Estimates, from a fitted model

Columns: ML-estimated volume per atom V₀ [Å³/atom]; ML-estimated bulk modulus [GPa]
C6H7O4NICl0.9F0.1, 12.24 11.0
C4V3S6F4 (Pnma), 17.03 18.6
RbNbTe2O9, 15.38 49.8
Cs2Sn0.98Ge0.02Cl6, 30.9 9.8
Sr2YInS5, 24.5 55
Mg(SbSe2)2, 26.8 30.8
Nd2Co5B4, 12.16 168
SrCa5Ga4RuO14, 13.91 104
Cu4HgAl, 13.66 123
CrHClO3, 15.14 15.7
Ge2Pd3S8, 22.0 20.5
Ti5GeI2N2O8, 16.09 67
C3H2Sb2NCl4, 20.2 11.7
KNdZnO3, 15.34 93
MgCu3IO6F, 13.04 62
RbGdCdTe3 (Cmcm), 35.7 20.9